Crystal & Symmetry & System & Functional & Remark & Ionization potential [eV] \\
\hline
monoclinic SrMgCdP2 & P2_1/c & (1 0 0) slab, from the bulk band edges & ML-hybrid DFT (HSE06) & - & 4.3 \\
orthorhombic BaYO(BO3) & Ama2 & (0 1 0) slab, from the bulk band edges & ML-hybrid DFT (HSE06) & - & 6.0 \\
tetragonal KBaScWO6 & P4_2/mmc & (1 1 2) slab, from the bulk band edges & ML-DFT (r2SCAN) & - & 6.3 \\
orthorhombic ZnBeS2 & Pmc2_1 & (1 1 0) slab, from the bulk band edges & ML-hybrid DFT (HSE06) & - & 6.8 \\
orthorhombic K3LiP2O7 & C222_1 & (1 3 0) slab, from the bulk band edges & ML-DFT (r2SCAN) & - & 5.2 \\
orthorhombic Ba4GeSiSe8 & Pmc2_1 & (0 1 0) slab, from the bulk band edges & ML-hybrid DFT (HSE06) & - & 5.0 \\
tetragonal In2SnSe & I-42d & (0 0 1) slab, from the bulk band edges & ML-r2SCAN+rVV10 & - & 4.6 \\
hexagonal barium titanium borate & P6_3/m & (11-20) slab, from the bulk band edges & ML-DFT (r2SCAN) & - & 6.9 \\
FeMoBiO6 & P42nm & (100) surface, from the bulk band edges & ML-DFT (r2SCAN) & - & 7.1 \\
tetragonal Ag2MgSnTe4 & I-42m & (0 0 1) slab, from the bulk band edges & ML-hybrid DFT (HSE06) & - & 5.2 \\
monoclinic Ca2Mg2As3 & C2/m & (1 1 -1) slab, from the bulk band edges & ML-hybrid DFT (HSE06) & - & 3.4 \\
orthorhombic Li3RhC6 & Pnma & (4 1 0) slab, from the bulk band edges & ML-hybrid DFT (HSE06) & - & 5.5 \\
LiGaCl4 & P21/c & (001) surface, from the bulk band edges & ML-hybrid DFT (HSE06) & - & 9.0 \\
rhombohedral indium borate & R-3c & (0001) slab, from the bulk band edges & ML-DFT (r2SCAN) & - & 6.7 \\
trigonal magnesium iodate & P3 & (10-11) slab, from the bulk band edges & ML-DFT (r2SCAN) & - & 7.5 \\
monoclinic Na2Cu2TeO6 & C2/m & (0 1 0) slab, from the bulk band edges & ML-DFT (r2SCAN) & - & 5.1 \\
BaCa2(CO3)2F2 & Cmcm & (112) surface, from the bulk band edges & ML-DFT (r2SCAN) & - & 6.2 \\
orthorhombic iron phosphate & Pnma & (0 1 0) slab, from the bulk band edges & ML-r2SCAN+U & - & 8.7 \\
tetragonal lanthanum oxychloride & P4/nmm & (1 0 3) slab, from the bulk band edges & ML-DFT (r2SCAN) & - & 6.4 \\
triclinic ordered Zr0.25Ti0.75O2 & P-1 & (1 0 0) slab, from the bulk band edges & ML-DFT (r2SCAN) & - & 7.6 \\
triclinic Lu3AuO6 & P-1 & (0 1 2) slab, from the bulk band edges & ML-DFT (r2SCAN) & - & 6.4 \\
rhombohedral LaCrO4F & R3 & (01-12) slab, from the bulk band edges & ML-DFT (r2SCAN) & - & 8.2 \\
rhombohedral LuBiCd2O6 & R-3 & (11-20) slab, from the bulk band edges & ML-hybrid DFT (HSE06) & - & 7.7 \\
monoclinic CoCr2Se4 & C2/m & (1 0 0) slab, from the bulk band edges & ML-DFT (r2SCAN) & - & 5.3 \\
Ge2S3 & Pnma & (100) surface, from the bulk band edges & ML-DFT (r2SCAN) & - & 5.3 \\
Sc2SiO5 & C2/c & (001) surface, from the bulk band edges & ML-DFT (r2SCAN) & - & 6.6 \\
orthorhombic Sr2GeS4 & Cmmm & (2 0 1) slab, from the bulk band edges & ML-DFT (r2SCAN) & - & 5.2 \\
MgSb2F8 & C2/m & (001) surface, from the bulk band edges & ML-r2SCAN+rVV10 & - & 7.0 \\
monoclinic Ba6HfAl3Sb3O20 & C2 & (1 1 0) slab, from the bulk band edges & ML-hybrid DFT (HSE06) & - & 6.1 \\
monoclinic BiGaSc2O6 & C2/c & (1 1 -1) slab, from the bulk band edges & ML-hybrid DFT (HSE06) & - & 6.1 \\
rhombohedral barium arsenate & R-3m & (10-11) slab, from the bulk band edges & ML-DFT (r2SCAN) & - & 5.1 \\
monoclinic ErN2F3 & P2_1/m & (1 0 -4) slab, from the bulk band edges & ML-hybrid DFT (HSE06) & 4f levels left out & 9.3 \\